- Y2ON in C2/c: ML-r²SCAN shear modulus 113 GPa
- monolayer PtSe₂ contacted by Os(101̄0): ML-r2SCAN+rVV10 with HSE06 band edges (remark: this method failed a lab check) electron barrier 1.30 eV
- I4₁/amd YSi₂(001)/Fm3̄m SrSe(100) contact: ML-r2SCAN+rVV10 with HSE06 band edges (remark: this method failed a lab check) electron barrier 1.44 eV
- ScZr₂Pd in P4mm: ML-r²SCAN plasma frequency 3.65 eV
- HfSc₁₈Pd₂Se₆ in Pm: ML-r²SCAN estimated band gap 0.00 eV
- Sr₃La₉In₄Sb₃Se₁₃S₅ in P1: ML-r²SCAN mean electron effective mass 0.66 electron masses
- Sr₃CdBr₈ in R3̄m: ML-r2SCAN+rVV10 hole mass 2.12 m_e
- Ni(111) coating on Al₂SiO₅(001) (andalusite type): ML-r2SCAN+rVV10 with HSE06 band edges electron barrier 3.72 eV
- C₂₀H₁₄Br₄N₆O₆ in P1̄: ML-HSE06 estimated band gap 2.94 eV
- La₂Mg₂₄Ga₆Rh in C2/m: ML-r²SCAN plasma frequency 3.08 eV
- amorphous GeO₁.₁₀₆N₀.₅₉₆: ML-r²SCAN (remark: a learned potential made the glass) formation energy -1.49 eV/atom
- amorphous Pu0.7Sr0.3O1.7 on 4H-SiC: ML-r2SCAN with hybrid band edges (remark: a learned potential made the glass; this method failed a lab check) electron barrier -0.03 eV
- BePd contact to 6H-SiC(0001̄): ML-r²SCAN interface energy 1.60 J/m²
- Co₃(SbO₄)₂ in P2₁/c: ML-r2SCAN+U mean electron effective mass 0.38 electron masses
- β-AlGa₀.₅In₀.₅O₃–β-Ga₁.₅In₀.₅O₃ heterointerface grown on β-Al₁.₅In₀.₅O₃(010): an ML model of a dielectric-dependent hybrid with spin–orbit coupling (remark: this method failed a lab check) electron barrier from the first layer into the second -0.53 eV
- K₂LiAlH₆ in R3̄m, H monovacancy (V_H): ML-HSE06 (remark: further charges may be stable) transition level above valence band (+1/0) 2.60 eV
- MgIn₅Cu₂Sn₃ in Pmc2₁: ML-r²SCAN estimated band gap 0.00 eV
- SrPr2Ga2O7 in P42/mnm: ML-r²SCAN formation energy -2.96 eV per atom
- amorphous Ga₈Ge₁₁As₂₆Te₄₆Se₉ (at.%): ML-r2SCAN+D3 (remark: a learned potential made the glass) formation energy -0.01 eV/atom
- Rb₂SiS₃ in C2/m: ML-r²SCAN mean lattice thermal conductivity with one isotope of each element at 300 K by the Boltzmann equation in r2SCAN 0.66 W/(m K)
- P42/nmc Nb4O5(100) on Fm-3m Li2O(111): ML-r2SCAN+rVV10 (remark: this method failed a lab check) work of separation 1.47 J/m²
- CaMgAsF in P4/nmm: ML-r2SCAN+U (remark: without LO-TO splitting) highest zone-center phonon frequency 357 cm⁻¹
- Y₂Ge₂Te in R3̄m: ML-r2SCAN+rVV10 shear modulus 24.5 GPa
- NiGa contact to GaN(0001): ML-r²SCAN interface energy 1.42 J/m²
- Pt₃Se₄ in C2/m: ML-r2SCAN+D4 formation energy -0.30 eV per atom
- Ba(110) coating on TiO₂(100) (rutile structure): ML-r2SCAN+rVV10 (remark: this method failed a lab check) work of separation 1.59 J/m²
- Fm3̄m HfN(100) grown on Pnma SrNbO₃(010): ML-r2SCAN+rVV10 (remark: this method failed a lab check) work of separation 2.70 J/m²
- Ra₂ErTaZn₄TeO₁₃ in P1̄: ML-r²SCAN bulk modulus 117 GPa
- Tb6TeSe3N2O2 in P21/c, (001) surface: ML-r²SCAN (remark: 4f levels left out) ionization potential 5.69 eV
- Mg₄PCu₃ in P4/mmm: ML-r²SCAN plasma frequency 5.80 eV
- Ca₈MoW₃O₁₆(110) slab in Pn3̄: ML-r2SCAN+U surface energy 1.18 J/m²
- Cd₀.₄₃₇₅Zn₀.₅₆₂₅Se–Al₀.₆₈₇₅Ga₀.₃₁₂₅As₀.₆₂₅Sb₀.₃₇₅ heterointerface grown on Zn₀.₆₂₅Cd₀.₃₇₅Se(001): ML-HSE06 with spin–orbit coupling (remark: this method failed a lab check) hole barrier from the first layer into the second -1.02 eV